ML-r2SCAN+rVV10 predicts that a LaOCl (001)/PdSe$_{2}$ (001) junction (remark: this method failed a lab check) has a work of separation of 0.32 J/m².
ML-r2SCAN+rVV10 gives a MgAg (110)/GaAs (111)B junction, coincidence cell 2 (remark: this method failed a lab check) a work of separation of 1.45 J/m².
ML-r2SCAN+rVV10 gives a bcc W (110)/ZnSe (111)A junction, coincidence cell 2 (remark: this method failed a lab check) a work of separation of 1.99 J/m².
ML-r2SCAN+rVV10 predicts that a Ta$_{2}$C (0001)/HfGeTe$_{4}$ (010) junction, coincidence cell 2 (remark: this method failed a lab check) has a work of separation of 2.05 J/m².
ML-r2SCAN+rVV10 predicts that a hexagonal CdSe (11-20)/ferroelectric orthorhombic HfO$_{2}$ (110) junction (remark: this method failed a lab check) has a work of separation of 0.76 J/m².
ML-r2SCAN+rVV10 predicts that a CoGa$_{3}$ (001)/GeSb$_{2}$Te$_{4}$ (0001) junction (remark: this method failed a lab check) has a work of separation of 1.06 J/m².
ML-r2SCAN+rVV10 gives Cmc21 Bi2GeO5(100) on Fd-3m MgSc2S4(110) (remark: this method failed a lab check) a work of separation of 1.19 J/m².
ML-r2SCAN+rVV10 predicts that a TaSb$_{2}$ (001)/MgF$_{2}$ (100) junction (remark: this method failed a lab check) has a work of separation of 0.68 J/m².
ML-r2SCAN+rVV10 gives a NdZn (100)/TbMg (111) junction (remark: this method failed a lab check) a work of separation of 2.56 J/m².
ML-r2SCAN+rVV10 predicts that a cubic GeTe (110)/La$_{2}$O$_{2}$S (0001) junction (remark: this method failed a lab check) has a work of separation of 0.52 J/m².
ML-r2SCAN+rVV10 gives a cubic LaAlO$_{3}$ (110)/SbI$_{3}$ (10-11) junction (remark: this method failed a lab check) a work of separation of 0.52 J/m².
ML-r2SCAN+rVV10 gives Fm-3m CoSi2(110) on Fm-3m CrN(100) (remark: this method failed a lab check) a work of separation of 2.01 J/m².